Estimates, from a fitted model

ML-estimated bandgap [eV]:
La0.97Ce0.03Mg2H7Pd, 0.97
Nb0.97Ta0.03Cu3Se4, 2.21
O6SbTiYb, 3.59
Ca5O12Pt2 (C2/m), 2.22
K3NbO4, 4.84
Li2TaAgTe4, 1.58
ZnCu2Ge0.01Si0.99Se4, 2.19
GaInMnO4, 2.67
GaN0.95Bi0.05, 2.30
NaVAsS4, 1.41
ZnTe0.94Se0.06, 2.20
Li1.6Ag0.4NiGe3Se8, 1.47
KCeTe2, 2.02
Y0.7Er0.3N, 1.71
GeBi1.8Gd0.2Te4, 0.29
La3Ge2Au2Cl5O9, 2.88